- intermetallic Ta₂Ni₃Cu₄ [P3̄m1]: ML-r2SCAN meta-GGA modulus of elasticity in shear 63 GPa
- strontium indium gallium oxide (SrInGa₃O₇) [Cmm2]: ML-r2SCAN meta-GGA modulus of elasticity in shear 46 GPa